Surrogate-model predictions

Ti₂AlN (0001)/Be₂C (111) by ML-r2SCAN+rVV10 (remark: this method failed a lab check: work of separation) => work of separation 4.1 J/m²
Co₂MnGa (100)/SrTiO₃ (110) by ML-r2SCAN+rVV10 (remark: this method failed a lab check: work of separation) => work of separation 1.8 J/m²
Pt₃Si (111̄)/WSe₂ (0001) by ML-r2SCAN+rVV10 (remark: this method failed a lab check: work of separation) => work of separation 1.1 J/m²
V₂B₃ (111)/BaF₂ (111) by ML-r2SCAN+rVV10 (remark: this method failed a lab check: work of separation) => work of separation 0.8 J/m²
Fm-3m TbAs(100) on Pm-3m TmIn3(100) by ML-r2SCAN+rVV10 => work of separation 1.4 J/m²
V₃Si (110)/SnO₂ (100) by ML-r2SCAN+rVV10 (remark: this method failed a lab check: work of separation) => work of separation 4.7 J/m²
Ti₃InN (100)/CoB (110) by ML-r2SCAN+rVV10 => work of separation 4.5 J/m²
SiO₂ (001) (α-cristobalite type) with a Rh (001) overlayer by ML-r2SCAN+rVV10 (remark: this method failed a lab check: a work of adhesion's change between two substrates) => work of separation 2.2 J/m²
Ba₃SnO (100)/Ti₃AlN (110) by ML-r2SCAN+rVV10 => work of separation 2 J/m²
rock salt-structured TiN (110) with a Pt (111) overlayer by ML-r2SCAN+rVV10 (remark: this method has passed no lab check, and failed one on pairs that react) => work of separation 4 J/m²
NiSi (111)/Ag₃Sn (001) by ML-r2SCAN+rVV10 => work of separation 2.2 J/m²
BaO-terminated cubic perovskite-structured BaZrO₃ (001) with a Na (110) overlayer by ML-r2SCAN+rVV10 (remark: this method failed a lab check: a work of adhesion's change between two substrates) => work of separation 0.4 J/m²
Ca (110)/TiIr₃ (100) by ML-r2SCAN+rVV10 => work of separation 3.1 J/m²
BaSb₂O₆ (101̄1)/K₂Pt (110) by ML-r2SCAN+rVV10 => work of separation 0.8 J/m²
Nb₃Sn (110)/RbAlF₄ (001) by ML-r2SCAN+rVV10 (remark: this method failed a lab check: work of separation) => work of separation 0.2 J/m²
C40-structured TaSi₂ (0001) with a Cd (0001) overlayer by ML-r2SCAN+rVV10 (remark: this method has passed no lab check, and failed one on pairs that react) => work of separation 1.9 J/m²
I4/m Ti5Te4(100) on Fm-3m LaS(100) by ML-r2SCAN+rVV10 => work of separation 0.5 J/m²
LaNi₂ (110)/V₂C (010) by ML-r2SCAN+rVV10 => work of separation 3.7 J/m²
Zr₅Te₆ (112̄0)/TiSe (101̄0) by ML-r2SCAN+rVV10 => work of separation 1.2 J/m²
Sr₃SiO (010)/Ta₂O₅ (111) by ML-r2SCAN+rVV10 => work of separation 2.1 J/m²
Pm-3m ScAl3(100) on Pm-3m NbIr3(111) by ML-r2SCAN+rVV10 => work of separation 4.6 J/m²
Si (110)/Sb₂S₃ (100) by ML-r2SCAN+rVV10 => work of separation 1.4 J/m²
RbHoS₂ (112̄0)/InSe (0001) [P6₃/mmc] by ML-r2SCAN+rVV10 => work of separation 0.3 J/m²
P4/mmm TiAlN2(110) [rock salt (100)] on Fm-3m YSe(100) by ML-r2SCAN+rVV10 => work of separation 0.8 J/m²